Estimates for ideal, clean interfaces

ML-estimated r2SCAN+rVV10 gives orthorhombic Ni3B (001) on a W (100) [Im-3m] substrate a work of separation of 5.87 J/m².